| crystal | space group | functional | hole mass [m_e] |
|---|---|---|---|
| Bi$_3$Te$_6$AsP$_2$ | Pm | ML-r2SCAN meta-GGA | 0.33 |
| PaSnI$_6$ (protactinium tin iodide) | I222 | ML-r²SCAN+rVV10 | 19.1 |